crystal; space group; method; remark; result
a-GeSeS (atomic ratio Ge:Se:S = 31:40:29); -; ML-r2SCAN+rVV10; a learned potential made the glass; mass density ρ_m 3.5 g/cm3
Hf2Ti10As3P2; P4/mbm; ML-r²SCAN; -; room-temperature resistivity 66 μΩ cm